Estimated by a model fitted to DFT

At the estimated HSE06 level, Co at an interstitial site in the first coordination shell of In occupying one Hf site in polar orthorhombic HfO2 (remark: shallow levels aren't counted) shows a transition level above valence band (+3/+2) of 0.24 eV.
At the estimated HSE06 level, Al on Si's site next to Sn on C's site in 3C-SiC in F-43m (remark: shallow levels aren't counted) shows a (+2/+1) level measured from the valence band maximum of 0.09 eV.
At the estimated HSE06 level, a complex of Si at a Ga site and a Ta atom occupying a Ga site in hexagonal GaN (remark: shallow levels aren't counted) shows a transition level below conduction band (+3/+2) of 1.15 eV.
At the ML-estimated HSE06 level, the 1NN complex of a single Ag atom replacing Si with Be occupying one Si site in α-quartz SiO2 (remark: shallow levels aren't counted) shows a thermodynamic +1/0 level above the valence band of 0.63 eV.
At the ML-HSE06 hybrid DFT level, Sr on Al's site next to interstitial vanadium (V, which isn't a vacancy) in alpha-Al2O3 in R-3c (remark: shallow levels aren't counted) shows a (+3/+2) level relative to the valence band maximum of 0.05 eV.